Estimated by a model fitted to DFT

At the ML-estimated r2SCAN+rVV10 level, cubic Co$_2$MnSi(111) deposited on cubic HoRh(100) shows a work of separation per unit area of 4.57 J m⁻².